Properties predicted by machine learning for possibly hypothetical materials.

* SnY2Ba (space group #63), (130)-oriented surface: ML-RPBE Ead of S using RPBE -3.50 eV
* PbSr (space group #63), (001)-oriented surface: ML-RPBE Ead of H using RPBE -0.11 eV
* Hf3MoZn2 (space group Immm), (110) surface: ML-RPBE Ead of N using RPBE -2.26 eV
* Sn4Mg2Sr (space group #62), (001)-oriented surface: an ML model of the study of adsorption in HSE06+D4 (starting from r2SCAN+rVV10's structures) adsorption energy of hydrogen from HSE06 with the D4 dispersion correction 0.05 eV